# Surrogate-model predictions for materials that may not exist (not simulated directly)

Crystal  Symmetry  Functional  Bulk modulus K [GPa]
orthorhombic CsRbZnSnTe4  Fdd2  ML-r2SCAN+rVV10  16.0
monoclinic Fe2SiNiMo3O15  P2/c  ML-DFT-r2SCAN  123
orthorhombic K3MgBe2N3  Pnma  ML-r2SCAN+rVV10  48.9
orthorhombic TiPbO4  Pnma  ML-r2SCAN+U+rVV10  126
Tm2Pd12As7  P-6  ML-DFT-r2SCAN  141
triclinic Ag2TeBr3Cl3  P-1  ML-r2SCAN+rVV10  19.1
tetragonal BaBe2Hg2Te5  P-4m2  ML-DFT-r2SCAN  41.0
Sr3Y2P4  Immm  ML-DFT-r2SCAN  50.0
K2AsTe2  P4/n  ML-r2SCAN+rVV10  16.2
monoclinic W15RhB16  C2  ML-DFT-r2SCAN  352
orthorhombic SrPr2B3  Pmmn  ML-r2SCAN+D4  36.5
tetragonal Ag3TaF8  I422  ML-DFT-r2SCAN  50.9
monoclinic ZrSn9O20  C2/m  ML-DFT-r2SCAN  206
trigonal Sm2Cu12Mg7  P-3  ML-DFT-r2SCAN  80
monoclinic Y2AgAsSeO4  C2/c  ML-DFT-r2SCAN  80
NiTi2O  P-4m2  ML-DFT-r2SCAN  185